Estimates for ideal, clean interfaces

{"formula": "CsCl-type NdZn(100) grown on rhombohedral Ni₃Se₂(101̄1)", "xc": "ML-estimated r2SCAN+rVV10", "interface separation energy [J/m²]": 2.62}